Machine-learning estimates, not calculations

crystal, theory, remark, work of separation [J/m²]
LaCuO3 (01-12) on t-ZrO2 (100), ML-predicted r²SCAN+rVV10, this method failed a lab check: work of separation, 1.65
Hf2S (0001) on Ti2AlN (0001), ML-predicted r²SCAN+rVV10, -, 4.01
Gd2BiO2 (101) on CaZnF4 (001), ML-predicted r²SCAN+rVV10, this method failed a lab check: work of separation, 1.34
SeO2 (100) on Ca3BN3 (110), ML-predicted r²SCAN+rVV10, -, 0.98
Hf5Al3N (10-11) on KPrS2 (10-14), ML-predicted r²SCAN+rVV10, this method failed a lab check: work of separation, 1.3
Mg2PN3 (100) on LaCrO3 (110), ML-predicted r²SCAN+rVV10, -, 1.78
tetragonal PbTiO3 (100) on hexagonal MoS2 (0001), ML-predicted r²SCAN+rVV10, -, 0.64
ThSe (100) on SrCaGe (001), ML-predicted r²SCAN+rVV10, this method failed a lab check: work of separation, 0.7